A fitted model's guesses for possibly hypothetical materials (not calculations):

* film of Pt2Ga3 on BP(001): ML-r2SCAN with HSE06 band edges (remark: this method failed a lab check) Schottky barrier height for electrons 1.30 eV
* AsInMg2S2(110) surface [Cmc21]: ML-r2SCAN+rVV10 surface energy σ 0.66 J/m^2
* Co2IrNi2Sc8 [P-6m2]: ML-r2SCAN predicted bandgap 0.00 eV
* AlInN2(100) [Pmc21] [wurtzite (11-20)] covered by GeSe(100) [Pnma], fit 2: ML-r2SCAN+rVV10 (remark: this method failed a lab check) work per unit area to separate the interface into two free surfaces 1.27 J/m^2
* Bi2Pb5Te8 [P-3m1], 300 K: ML-r2SCAN lattice contribution to thermal conductivity in the isotopically pure limit 0.83 W/mK
* PV [I41md], V–P exchange defect, charge: 0: ML-r2SCAN site-exchange energy for two neighboring atoms 6.28 eV
* Co4ReRu9Tb [Imma]: ML-r2SCAN (remark: 4f levels left out) predicted bandgap 0.00 eV
* AsGd(001) surface [P212121]: ML-r2SCAN+rVV10 surface energy σ 1.06 J/m^2
* N3TiW(210) surface [Pnma]: ML-RPBE DFT-RPBE OH adsorption energy -0.57 eV
* Cd4Si4As3P7 [C2]: ML-r2SCAN total (electronic + ionic) dielectric constant 13.4
* BAs(110) [F-43m] covered by AlWO4(20-1) [C2/m]: ML-r2SCAN+rVV10 (remark: this method failed a lab check) work per unit area to separate the interface into two free surfaces 0.99 J/m^2
* InMg2RbSe4 [I-42m]: ML-r2SCAN and r2SCAN+rVV10 high-frequency relative permittivity 4.66
* At2Sn2Te [R-3m]: ML-HSE06 predicted bandgap 1.02 eV
* FGdO3Se [Pnma], 300 K: ML-r2SCAN lattice contribution to thermal conductivity in the isotopically pure limit 1.99 W/mK
* Os(0001) coating on Ti-terminated PbTiO3(100) (tetragonal perovskite type): ML-r2SCAN+rVV10 with HSE06 band edges Schottky barrier height for electrons 0.81 eV
* amorphous 70.3SiO2-21.6TiO2-8.1Nb2O5 (mol%): ML-r2SCAN+rVV10 (remark: a learned potential made the glass) E_form -3.00 eV atom⁻¹
* film of TiN on InAs(110): ML-r2SCAN interface energy per unit area 1.80 J/m^2
* As3BaGe2P2Si(31-2) surface [C2/m], from the bulk band edges: ML-r2SCAN valence band maximum below the vacuum level 4.65 eV
* Li7O8RbSi2 [C2/m], Al(i): an ML model of the study of a defect (r2SCAN, against HSE06's band edges) (remark: further charges may be stable) defect formation energy for a midgap Fermi level, minimized over the allowed atomic chemical potentials 3.57 eV
* BaCoRhAs2 [I-4m2]: ML-r2SCAN room-temperature resistivity 45.4 μΩ·cm
* CoIrSb [Cmcm], V(Sb) (q = 0), antimony chemical potential at its upper limit: ML-PBEsol defect formation enthalpy ΔH_f 2.33 eV
* Mn2Mo3Se8 [P63mc]: ML-r2SCAN+U (remark: without LO-TO splitting) highest optical phonon frequency at Γ 324 cm^-1
* CaN2 [I4/mmm]: ML-r2SCAN mean linear CTE at 300 K 19.2 ppm/°C
* Br4KOV [C2]: ML-r2SCAN+rVV10 conduction-band effective mass 3.2 m_e
* CF2HfN2 [P4/mmm]: ML-r2SCANh total (electronic + ionic) dielectric constant 13.4
* amorphous 80GeO2-20SrO (mol%): ML-r2SCAN (remark: a learned potential made the glass) low-frequency dielectric constant 8.5
* film of PdTe on H-terminated diamond(111): ML-r2SCAN with HSE06 band edges (remark: this method failed a lab check) Schottky barrier height for electrons 4.86 eV
* monolayer TiS3 on Cu3Au(111): ML-r2SCAN+rVV10 with HSE06 band edges (remark: this method failed a lab check) Schottky barrier height for electrons 0.19 eV
* AsCdCs4HgP(0001) surface [R3m]: ML-r2SCAN surface energy σ 0.14 J/m^2
* GeSeTe [P21/c]: ML-HSE06+D3 predicted bandgap 1.41 eV
* Y4NiTeAg2 [R-3m]: ML-r2SCAN shear modulus 26.5 GPa
* a-Y41Ge37Te22: ML-r2SCAN+rVV10 (remark: a learned potential made the glass) mass density (ρ) 5.44 g/cm^3